Compound & Space group & Case & Method & Remark & Result \\
\hline
amorphous Si76Sn24 oxide & - & - & ML-r2SCAN+rVV10 & a learned potential made the glass & Young's modulus 68 GPa \\
Mg & I4/mmm & dilute Zr solute & ML-DFT (r2SCAN) & - & heat of solution from its element 0.5 eV \\
osmium ditelluride (OsTe$_2$) & Pnnm, No. 58 & F$_{Te}$ center & ML-r2SCAN with HSE06 band edges & further charges may be stable & transition level above valence band (+1/0) 0.3 eV \\
amorphous Si$_{0.5}$La$_{0.43}$Hf$_{0.07}$O$_{1.78}$ & - & - & ML-r2SCAN+rVV10 & a learned potential made the glass & formation energy -3.4 eV/atom \\